Machine-learning estimates for materials that may not exist (not calculations):

Within ML-r2SCAN+rVV10 with HSE06 band edges, a Si substitutional on P in Ba₂In₅P₅ (Pnma) (in the growth limit that most favours this defect) (remark: further charges may be stable) is found to have a formation energy with Fermi level in mid gap of 0.32 eV.
Within an ML model of the study of a defect (r2SCAN+rVV10, against HSE06's band edges, with one trapped carrier's self-interaction removed), a Cd substitutional on U in Ce₂US₆ (Immm) (remark: further charges may be stable) is found to have a defect's formation energy in mid-gap, under the growth that favours it of 1.61 eV.
Within an ML model of the study of a defect (r2SCAN, against HSE06's band edges, with one trapped carrier's self-interaction removed), a Cd vacancy in Cd₂GeO₄ (Fd-3m) (remark: further charges may be stable) is found to have a defect's formation energy in mid-gap, under the growth that favours it of 3.58 eV.
Al on Be's site in Be3N2 (P63/mmc) was studied in an ML model of the study of a defect (r2SCAN, against HSE06's band edges, with one trapped carrier's self-interaction removed) (remark: further charges may be stable), where its defect's formation energy in mid-gap, under the growth that favours it equals 1.26 eV.
Within ML-r2SCAN+rVV10 with HSE06 band edges, a Sn substitutional on In in AgCd₂InSe₄ (I-42m) (in the growth limit that most favours this defect) (remark: further charges may be stable) is found to have a formation energy with Fermi level in mid gap of 0.12 eV.
Within ML-r2SCAN with HSE06 band edges, an Al substitutional on Zn in ZnSb₂O₆ (C2/m) (in the growth limit that most favours this defect) (remark: further charges may be stable) is found to have a formation energy with Fermi level in mid gap of -0.85 eV.
Within ML-r2SCAN with HSE06 band edges, a Dy interstitial in Dy₂Se₃ (P-3m1) (in the growth limit that most favours this defect) (remark: further charges may be stable) is found to have a formation energy with Fermi level in mid gap of -0.04 eV.
Within ML-r2SCAN+rVV10 with HSE06 band edges, a Rh substitutional on Cd in ordered Mg₀.₅Cd₀.₅Te₀.₂₅S₀.₇₅ (C2) (in the growth limit that most favours this defect) (remark: further charges may be stable) is found to have a formation energy with Fermi level in mid gap of 1.90 eV.
A B substitutional on In in In₂O₃ (Ia-3) (in the growth limit that most favours this defect) was studied in ML-r2SCAN with HSE06 band edges (remark: further charges may be stable), where its formation energy with Fermi level in mid gap equals 1.45 eV.
Within ML-r2SCAN+rVV10 with HSE06 band edges, a Tb substitutional on Hg in ordered Mg₀.₅Hg₀.₅Te (Pmc2₁) (in the growth limit that most favours this defect) (remark: further charges may be stable) is found to have a formation energy with Fermi level in mid gap of 1.04 eV.
As on S's site in Cu6SnWS8 (F-43m) (in the growth that favours it most) was studied in ML-r2SCAN with HSE06 band edges (remark: further charges may be stable), where its formation energy with Fermi level in mid gap equals 0.90 eV.
Within ML-r2SCAN with HSE06 band edges, a Tl substitutional on Ti in SrTiN₂ (P4/nmm) (in the growth limit that most favours this defect) (remark: further charges may be stable) is found to have a formation energy with Fermi level in mid gap of 3.09 eV.